Hf₅Pd₁₀Rh₂Au₃ in Pmma, No. 51; ML-r²SCAN; ΔEf -0.78 eV/atom
CaCu₂ZnAl in R3, No. 146; ML-r²SCAN; ΔEf -0.20 eV/atom
Mg₁₆In₇Ge₁₆Pd in P6̄, No. 174; ML-r²SCAN+rVV10; ΔEf -0.13 eV/atom
YScCuSe₄ in Cmmm, No. 65; ML-r²SCAN+rVV10; ΔEf -1.47 eV/atom
Na₂Cd₂Sn₃GeN₆ in Pc, No. 7; ML-r²SCAN+rVV10; ΔEf -0.10 eV/atom
Li2ZnNi3O8 in P213; ML-r²SCAN; ΔEf -1.32 eV/atom
SrNbFe₃Ni₂Ge₂O₁₄ in P321, No. 150; ML-r²SCAN+U; ΔEf -2.02 eV/atom
TiNb₅Mo₁₀N₂₄ in P1̄, No. 2; ML-r²SCAN; ΔEf -0.78 eV/atom